Formula & Space group & Functional & Hole mass (along c) [m_e] \\
\hline
rhombohedral Ce$_4$Np$_3$Bi$_4$O$_{17}$ & R3 & ML-DFT-r2SCAN & 30 \\
monoclinic SrRh(AsO$_4$)$_2$ & C2/m & ML-DFT-r2SCAN & 5 \\
monoclinic Cs$_2$Cu$_2$MgI$_3$Br$_3$ & P2$_1$/m & ML-r2SCAN+rVV10 & 6 \\
LiNp6Br19 & Pmma & ML-r2SCAN+rVV10 & 22 \\
RbTlAs2Pb2S8 & P-1 & ML-r2SCAN+rVV10 & 2.0 \\
trigonal Tl$_3$HgMg$_2$F$_9$ & P$\bar{3}$m1 & ML-DFT-r2SCAN & 5 \\
K3Tm3PdO8 & R-3m & ML-DFT-r2SCAN & 9 \\
RhAcTeO6 & P3 & ML-DFT-r2SCAN & 9 \\
rhombohedral CoHfF$_6$ & R$\bar{3}$ & ML-r2SCAN+U & 25 \\
monoclinic KMoZnF$_6$ & P2$_1$ & ML-DFT-r2SCAN & 26 \\
tetragonal KPaOSe$_2$ & P4/mmm & ML-DFT-r2SCAN & 2.2 \\
CoGaCrO4 & P4122 & ML-r2SCAN+U & 8 \\
RbGaAl2Br8 & R-3 & ML-r2SCAN+rVV10 & 6 \\
orthorhombic SrMnOTe & Pnma & ML-DFT-r2SCAN & 5 \\
InCo2SiCO4 & I-4 & ML-DFT-r2SCAN & 6 \\
monoclinic C$_{14}$H$_{15}$ClO$_2$ & P2$_1$ & ML-DFT-r2SCAN & 8 \\
tetragonal Sn$_2$ZrGeO$_6$ & P4mm & ML-DFT-r2SCAN & 1.8 \\
orthorhombic Sr$_3$YN$_3$ & Cmcm & ML-DFT-r2SCAN & 1.2 \\
Be2GeO4 & Pnma & ML-DFT-r2SCAN & 3 \\
tetragonal K$_2$FeV$_2$O$_7$ & P$\bar{4}$2$_1$m & ML-r2SCAN+rVV10 & 36 \\
Sb2MgSe4 & I-42d & ML-r2SCAN+rVV10 & 1.1 \\
monoclinic Rb$_2$Bi$_2$(SO$_3$)$_3$F$_2$ & Cm & ML-DFT-r2SCAN & 2.2 \\
tetragonal Be$_3$SnCl$_8$ & I4/mmm & ML-r2SCAN+rVV10 & 7 \\
tetragonal Ca$_2$Sn & P4 & ML-DFT-r2SCAN & 1.2 \\
orthorhombic Ba$_5$CoS$_2$O$_{11}$ & Pnma & ML-DFT-r2SCAN & 15 \\
triclinic BaCaNbCrSe$_6$ & P1 & ML-r2SCAN+U & 1.2 \\
tetragonal Fr$_2$CuAuCl$_6$ & I4/mmm & ML-r2SCAN+rVV10 & 0.9 \\
rhombohedral Ba$_3$Sc$_3$P$_5$ & R$\bar{3}$c & ML-r2SCAN+rVV10 & 0.5 \\
rhombohedral RhAs$_2$SbS$_6$ & R3 & ML-r2SCAN+rVV10 & 1.7 \\
triclinic K$_8$Tl$_3$CrF$_{17}$ & P$\bar{1}$ & ML-DFT-r2SCAN & 15 \\
triclinic Nd$_{24}$C$_2$O$_{35}$ & P$\bar{1}$ & ML-DFT-r2SCAN & 12 \\
rhombohedral BiInHfO$_6$ & R3 & ML-r2SCAN+U & 3 \\